ML-r2SCAN+rVV10 with HSE06 band edges gives MgTa2O6(100) covered by Mo(110) (remark: this method failed a lab check) an electron Schottky barrier of 0.70 eV. ML-r2SCAN+rVV10 with HSE06 band edges gives hexagonal BN(0001) covered by Ca(111) (remark: this method failed a lab check) an electron Schottky barrier of 1.08 eV. ML-r2SCAN+rVV10 with HSE06 band edges gives CaZn2As2(0001) covered by YbHg(100) (remark: this method failed a lab check) an electron Schottky barrier of 0.63 eV. ML-r2SCAN+rVV10 with HSE06 band edges gives Ag2ZnSnS4(103) covered by monoclinic MoO2(010) (remark: this method failed a lab check) an electron Schottky barrier of 0.61 eV. ML-r2SCAN+rVV10 with HSE06 band edges predicts that AgCu2PS4(010) covered by tetragonal YSi2(001) (remark: this method failed a lab check) has an electron Schottky barrier of 1.42 eV. ML-r2SCAN+rVV10 with HSE06 band edges gives BAsO4(100) covered by Ag3Sn(001) (remark: this method failed a lab check) an electron Schottky barrier of 0.46 eV. ML-r2SCAN+rVV10 with HSE06 band edges gives SiO2(101) [I-42d] covered by TbHg(111) (remark: this method failed a lab check; 4f levels left out) an electron Schottky barrier of 2.35 eV. ML-r2SCAN+rVV10 with HSE06 band edges gives ZnSiN2(010) covered by Ta2C(0001) (remark: this method failed a lab check) an electron Schottky barrier of 1.87 eV. ML-r2SCAN+rVV10 with HSE06 band edges predicts that BaBr2(100) covered by HoTl(111) (remark: this method failed a lab check; 4f levels left out) has an electron Schottky barrier of 1.11 eV. ML-r2SCAN+rVV10 with HSE06 band edges gives SnF4(001) covered by Ir3Ge7(100) (remark: this method failed a lab check) an electron Schottky barrier of 0.06 eV. ML-r2SCAN+rVV10 with HSE06 band edges gives ZnSe(110) covered by HfW2(110) (remark: this method failed a lab check) an electron Schottky barrier of 0.56 eV. ML-r2SCAN+rVV10 with HSE06 band edges predicts that Fm-3m Al(100) on R-3c AlF3(0001) (remark: this method failed a lab check) has an electron Schottky barrier of 2.81 eV. ML-r2SCAN+rVV10 with HSE06 band edges predicts that RbNdO2(0001) covered by ZrSi2(010) (remark: this method failed a lab check; 4f levels left out) has an electron Schottky barrier of 4.17 eV. ML-r2SCAN+rVV10 with HSE06 band edges predicts that InP(110) covered by Hf2Si(101) (remark: this method failed a lab check) has an electron Schottky barrier of 0.45 eV. ML-r2SCAN+rVV10 with HSE06 band edges gives triclinic HfZrO4(110) [baddeleyite (110)] covered by In(001), fit 4 (remark: this method failed a lab check) an electron Schottky barrier of 1.56 eV. ML-r2SCAN+rVV10 with HSE06 band edges gives cubic ZnS(100) covered by AuZn(100) (remark: this method failed a lab check) an electron Schottky barrier of 1.56 eV.